Neural-network predictions for materials that may not exist (not simulated directly)

Calculations on trigonal La2O2S(01-11) covered by bcc Nb(110) with ML-r2SCAN+rVV10 with HSE06 band edges (remark: this method failed a lab check) yield an electron barrier height of 0.75 eV.